Machine-learning estimates for materials that may not exist.

We ran ML-DFT (r2SCAN) on Y2Mo2W2O15 (space group P-1) and found that its estimated band gap is 3.65 eV. We ran ML-DFT (r2SCAN) on amorphous germanium titanium scandium oxynitride (Ti/(Ge+Ti+Sc) = 0.31, Sc/(Ge+Ti+Sc) = 0.19, N/(N+O) = 0.36) (remark: a learned potential made the glass) and found that its estimated gap with tail states is 2.31 eV. When Ta2VFe3 (space group P-31m) is calculated with ML-DFT (r2SCAN), the resistivity at 300 K is 62 μΩ cm. We ran ML-DFT (r2SCAN) on the (150) surface of Mg2AgC (space group Cmcm) and found that its work function is 3.63 eV.